{"formula": "Pt5 Si1 Sn1", "sg": "I4/mmm, #139", "xc": "ML-r²SCAN", "plasma frequency [eV]": 3.36}
{"formula": "Al5 Ca1 Zn2", "sg": "Immm, #71", "xc": "ML-r²SCAN", "plasma frequency [eV]": 5.34}
{"formula": "Cu9 Ge1 Zr2", "sg": "P4/mmm, #123", "xc": "ML-r²SCAN", "plasma frequency [eV]": 3.77}
{"formula": "Al5 Ga2", "sg": "P6/mmm, #191", "xc": "ML-r²SCAN", "plasma frequency [eV]": 9.91}
{"formula": "Pr5Tl3Ni2Mo3Pd2", "sg": "Pmmm", "xc": "ML-r²SCAN", "plasma frequency [eV]": 2.58}
{"formula": "Pt5 Te1 Zn1", "sg": "P4/mmm, #123", "xc": "ML-r²SCAN", "plasma frequency [eV]": 2.74}
{"formula": "Sr2PtCu3Ga4", "sg": "P-4m2", "xc": "ML-r²SCAN", "plasma frequency [eV]": 5.12}
{"formula": "Al9 Ga2 Zn1", "sg": "P4/mmm, #123", "xc": "ML-r²SCAN", "plasma frequency [eV]": 9.91}